Estimates, from a fitted model

# ML-estimated enthalpy of formation [eV per atom]; ML-estimated total thermal conductivity [W/m·K]; ML-estimated melting point [K]
SrHfV2O8 -2.97 3.1 1814
HoAgF₄ -3.27 1.4 1153
Y3Ni4 -0.44 11 1242
Pm₂S₃ (promethium(III) sulfide) -2.36 2.0 2032
GdMn₃ -0.14 4.4 1429
Y₂Ca (P6₃/mmc, No. 194) -0.03 17 1226
Li₂TiCl₆ -1.91 1.2 635
BaTiN₂ -1.48 5.4 1951
CoBi₂O₄ -1.28 1.9 1264
Ca₈V₂Si₃H₆O₂₂ -2.77 2.1 1382
Ti₀.₇Sn₀.₃H₁.₅ -0.37 12 1101
NaTcSe₄ -0.55 1.4 849
Ag₇Ni₃ 0.12 130 1171
Fe2GeSe5 -0.39 2.8 1088
LiCeGe₃ -0.58 9 1189
Li3Na2Sb3Mg2 -0.63 2.2 1079
KAlTl₂Cl₆ -1.65 0.39 580
Ce₀.₈Sm₀.₂O₁.₈ -3.81 6.0 2670
Sc₂C₃N₆ -0.75 8.0 1324
Ce₂ZnN₃ -1.43 5.4 2027
I₃Br₆N 0.05 0.67 330
CsCuSe -0.83 1.3 1059
Hf2Ir -0.78 13 2241
Mg₀.₈Ca₀.₂F₂ -3.95 5.9 1344